ML-r²SCAN+rVV10 gives melt-quenched amorphous yttrium tantalum strontium oxide (Ta/(Y+Ta+Sr) = 0.31, Sr/(Y+Ta+Sr) = 0.06) (remark: a learned potential made the glass) a Young's modulus of 106 GPa.

ML-r²SCAN+rVV10 gives melt-quenched amorphous B-H-Bi (11 at.% H and 10 at.% Bi, balance B, 2.146 g/cc) (remark: a learned potential made the glass) a Young's modulus of 176 GPa.

ML-r²SCAN+rVV10 predicts that melt-quenched amorphous yttrium tantalum silicon oxide (Ta/(Y+Ta+Si) = 0.39, Si/(Y+Ta+Si) = 0.2) (remark: a learned potential made the glass) has a Young's modulus of 96 GPa.

ML-DFT (r2SCAN) predicts that a-Zr-Ni-B (37 at.% Ni and 18 at.% B, balance Zr) (remark: a learned potential made the glass; the modulus is about 15% above a fully relaxed glass's) has a Young's modulus of 107 GPa.